Estimated by a model fitted to DFT

{"formula": "α-Al2O3", "case": "Li_i defect next to Y on the Al sublattice", "xc": "ML-predicted HSE06", "neutral complex dissociation energy [eV]": 0.52}
{"formula": "fluorite CaF2", "case": "complex of one Al atom in place of a host Ca atom and the F_Ca substitutional defect at nearest-neighbour separation", "xc": "ML-estimated HSE06", "neutral binding energy [eV]": 5.13}
{"formula": "zinc-blende GaAs", "sg": "F-43m", "case": "As monovacancy adjacent to one Ti atom in place of a host Ga atom", "xc": "ML-estimated HSE06", "binding energy for E_F pinned at the conduction band's bottom [eV]": 0.8}
{"formula": "w-AlN", "case": "interstitial K next to Sc at a site normally held by Al", "xc": "surrogate HSE06", "binding energy (positive if they attract) (Sc_Al(0) + K_i(+1) → Sc_Al–K_i(+1)) [eV]": 0.18}
{"formula": "4H-SiC", "case": "substitutional Al on the C sublattice next to substitutional Al on the Si sublattice", "xc": "ML-HSE06", "charge-conserving binding energy for Al_C(+2) + Al_Si(0) → Al_C–Al_Si(+2) [eV]": 1.5}
{"formula": "alpha-quartz GeO2", "sg": "P3121", "case": "substitutional S on the O site in the first coordination shell of the O vacancy", "xc": "ML-HSE06", "binding energy (attraction positive) for S_O(0) + v_O(+2) → S_O–v_O(+2) [eV]": 0.72}
{"formula": "zinc-blende InP", "case": "nearest-neighbor pair of calcium at an indium site and substitutional carbon on the indium sublattice", "xc": "ML-estimated HSE06", "binding energy (positive if they attract) (Fermi level at mid-gap) [eV]": 0.68}
{"formula": "germanium", "case": "single Cu interstitial with the N_Ge substitutional defect as its nearest neighbour", "xc": "estimated HSE06", "neutral binding energy [eV]": 1.48}
{"formula": "beta-Ga2O3", "sg": "C2/m", "case": "nearest-neighbor pair of Na on the Ga site and a Cl atom occupying an O site", "xc": "surrogate HSE06", "binding energy of the +1 complex [eV]": 0.82}
{"formula": "monoclinic HfO2", "case": "complex of a Ni_Hf substitution and a N atom at an interstitial site", "xc": "ML-estimated HSE06", "stabilization energy of the pair in Ni_Hf(-2) + N_i(-1) → Ni_Hf–N_i(-3) [eV]": 0.2}
{"formula": "h-BN", "sg": "P63/mmc", "case": "1NN complex of Na on the B sublattice with the Li_B substitutional defect", "xc": "ML-predicted HSE06", "binding energy of the pair in charge state +2 [eV]": 3.31}
{"formula": "InGaZnO4", "sg": "P2/m", "case": "As in place of one O atom paired with W at a Zn site, an ordered alloy", "xc": "estimated HSE06", "binding energy (Fermi level at the valence band's top) [eV]": -4.15}
{"formula": "wurtzite ZnO", "case": "V_Zn-Li_i pair", "xc": "surrogate HSE06", "complex binding energy, v_Zn(-2) + Li_i(+1) → v_Zn–Li_i(-1) [eV]": 2.51}
{"formula": "zinc-blende ZnTe", "case": "Lu on the Zn sublattice as a nearest neighbour of the K_i defect", "xc": "ML-predicted HSE06", "binding energy (positive if they attract) (between neutral defects) [eV]": 0.68}
{"formula": "monoclinic ZrO2", "case": "substitutional Cl on the O sublattice paired with an extra, interstitial Fe atom", "xc": "ML-HSE06", "binding energy for Cl_O(+1) + Fe_i(+3) → Cl_O–Fe_i(+4) [eV]": -0.38}
{"formula": "cubic Y2O3", "case": "1NN complex of an interstitial Mn atom with Hf occupying one Y site", "xc": "ML-predicted HSE06", "binding energy (positive if they attract) (Hf_Y(+1) + Mn_i(-1) → Hf_Y–Mn_i(0)) [eV]": 0.67}